Surrogate-model predictions

With ML-estimated r²SCAN+rVV10, we obtain for the hexagonal C(0001)/LuRh2(100) interface a work of separation of 1.02 J/m^2.
With ML-estimated r²SCAN+rVV10, we obtain for the MoP(10-11)/Cs2GeF6(111) interface (remark: this method failed a lab check: work of separation) a work of separation of 0.43 J/m^2.
With ML-estimated r²SCAN+rVV10, we obtain for the Ti2O(0001)/YZn(111) interface a work of separation of 3.07 J/m^2.
Calculations on Pt3Sn(111) on top of TiN(001) (rock salt structure) with ML-estimated r²SCAN+rVV10 (remark: this method has passed no lab check, and failed one on pairs that react) yield a work of separation of 2.12 J/m^2.
With ML-estimated r²SCAN+rVV10, we obtain for the MoB2(10-14)/MoP2(111) interface a work of separation of 2.78 J/m^2.
With ML-estimated r²SCAN+rVV10, we obtain for P63/mmc Ti2GaC(0001) on Pnma CsPbBr3(010) (remark: this method failed a lab check: work of separation) a work of separation of 2.34 J/m^2.
With ML-estimated r²SCAN+rVV10, we obtain for the RbLuS2(10-14)/WSe2(0001) interface a work of separation of 0.34 J/m^2.
Calculations on the SnSe(111) (Cmcm)/AlSb(110) interface with ML-estimated r²SCAN+rVV10 yield a work of separation of 0.62 J/m^2.
Calculations on the Y2BiO2(001)/TlInSe2(110) interface with ML-estimated r²SCAN+rVV10 (remark: this method failed a lab check: work of separation) yield a work of separation of 1.9 J/m^2.
Calculations on the Nb6C5(021)/Os(0001) interface with ML-estimated r²SCAN+rVV10 yield a work of separation of 4.02 J/m^2.
With ML-estimated r²SCAN+rVV10, we obtain for the CuSe2(001)/InS(101) interface (remark: this method failed a lab check: work of separation) a work of separation of 0.46 J/m^2.
With ML-estimated r²SCAN+rVV10, we obtain for the AuBr(001)/triclinic HfZrO4(101) [baddeleyite (-101)] interface a work of separation of 0.31 J/m^2.
With ML-estimated r²SCAN+rVV10, we obtain for the TiAl3(112)/BaSnF6(10-10) interface (remark: this method failed a lab check: work of separation) a work of separation of 1.2 J/m^2.
With ML-estimated r²SCAN+rVV10, we obtain for the LaP(100)/Ag3PO4(100) interface a work of separation of 1.85 J/m^2.
Calculations on the CaZn2P2(0001)/CsPbF3(100) interface with ML-estimated r²SCAN+rVV10 yield a work of separation of 0.51 J/m^2.
Calculations on the Ni3P(100)/CsBr(110) interface with ML-estimated r²SCAN+rVV10 (remark: this method failed a lab check: work of separation) yield a work of separation of 0.56 J/m^2.